formula  method  valence offset (film less substrate) [eV]
TeO₂ (100) (P4₁2₁2)/Ga₂AsP (001) (P4̄m2) [zincblende (100)] interface  ML-r2SCAN+rVV10 with HSE06 band edges  -2.24
BaAgSb (101̄0) (P6₃/mmc)/GaAs (100) (F4̄3m) interface  ML-r2SCAN+rVV10 with HSE06 band edges  0.70
Ibam Ba2ZnSb2(010) on Fm-3m ZrO2(110)  ML-r2SCAN+rVV10 with HSE06 band edges  3.71
P63/mmc GaSe(0001) on F-43m BAs(111)B  ML-r2SCAN+rVV10 with HSE06 band edges  -0.38
BN (0001) (P6₃/mmc)/Bi₂SiO₅ (100) (Cmc2₁) interface  ML-r2SCAN+rVV10 with HSE06 band edges  1.35
Ga₂AsP (100) (P4̄m2) [zincblende (110)]/Ge₂As₂Te₅ (0001) (P3̄m1) interface  ML-r2SCAN+rVV10 with HSE06 band edges  -0.18
Pnma BaI2(001) on P63/mmc InSe(0001)  ML-r2SCAN+rVV10 with HSE06 band edges  -0.02
GeF₂ (101) (P2₁2₁2₁)/CuRhO₂ (011̄2) (R3̄m) interface  ML-r2SCAN+rVV10 with HSE06 band edges  -1.41
Pbca PdS2(001) on Cmc21 SrBi2Ta2O9(100)  ML-r2SCAN+rVV10 with HSE06 band edges  2.67
Ca₂Sn (100) (Pnma)/C (110) (Fd3̄m) interface  ML-r2SCAN+rVV10 with HSE06 band edges  1.39
CaPdF₆ (112̄0) (R3̄)/GaAs (110) (F4̄3m) interface  ML-r2SCAN+rVV10 with HSE06 band edges  -3.66
NaBr (100) (Fm3̄m)/ZrO₂ (100) (Pca2₁) interface  ML-r2SCAN+rVV10 with HSE06 band edges  0.83
Cu₂ZnSiTe₄ (001) (I4̄2m)/AgInSe₂ (110) (I4̄2d) interface  ML-r2SCAN+rVV10 with HSE06 band edges  0.80
CaF₂ (110) (Fm3̄m)/In₂S₃ (001) (I4₁/amd) interface  ML-r2SCAN+rVV10 with HSE06 band edges  -3.81
K₃OI (100) (Pm3̄m)/CuAlTe₂ (110) (I4̄2d) interface  ML-r2SCAN+rVV10 with HSE06 band edges  -0.41
CsPbF₃ (110) (Pm3̄m)/Zn₂SnO₄ (001) (Imma) [spinel (100)] interface  ML-r2SCAN+rVV10 with HSE06 band edges  1.34